Surrogate-model predictions

Formula  Symmetry  Case  Theory  Remark  Result
wurtzite ZnO  -  Mo on the Zn sublattice and one Li atom in an interstitial position side by side  ML-predicted HSE06  shallow levels aren't counted  E(+2/+1) − E_VBM 2.19 eV
2H-AlN  -  complex of substitutional Ba on the Al sublattice and a N vacancy  ML-HSE06  shallow levels aren't counted  transition level above valence band (-1/-2) 5.27 eV
monoclinic HfO2  -  nearest-neighbour pair of the Ni_i defect and W on the Hf sublattice  ML-estimated HSE06  shallow levels aren't counted  -3/-4 thermodynamic level (from VBM) 5.64 eV
rhombohedral LaAlO3  -  first-neighbour pair formed by substitutional Cu on the La site and the Si-on-Al substitution  ML-HSE06  shallow levels aren't counted  transition level for +2/+1 relative to the VBM 0.15 eV
monoclinic ZrO2  -  As on Zr's site next to interstitial Na  ML-estimated HSE06  shallow levels aren't counted  ε(+2/0) referenced to the valence band edge 2.98 eV
diamond  -  single O atom replacing C with the Ga_C substitutional defect as its nearest neighbour  estimated HSE06  shallow levels aren't counted  transition level above valence band (-1/-2) 4.83 eV
zinc-blende GaAs  F-43m  O on As's site next to Re on Ga's site  estimated HSE06  shallow levels aren't counted  0/-1 thermodynamic level (from VBM) 0.93 eV
wurtzite GaN  P63mc  Si on Ga's site next to interstitial Cr  surrogate HSE06  shallow levels aren't counted  transition level above valence band (+4/+3) 0.12 eV
orthorhombic Si2N2O  -  C on Si's site next to In on Si's site  surrogate HSE06  shallow levels aren't counted  +1/0 charge-state transition energy above the VBM 0.31 eV
Hf0.5Zr0.5O2 in hafnia's polar orthorhombic form, with Hf and Zr in alternate (001) planes  -  N substituting for O next to Y on the Zr site  surrogate HSE06  shallow levels aren't counted  +1/0 level relative to the VBM 1.97 eV
4H-SiC  -  Ag at a C site next to a Fe_Si substitution  surrogate HSE06  shallow levels aren't counted  thermodynamic -1/-2 level above the valence band 2.1 eV
low quartz (SiO2)  -  extra, interstitial H atom paired with an extra, interstitial N atom  ML-HSE06  shallow levels aren't counted  transition level above valence band (0/-2) 7.14 eV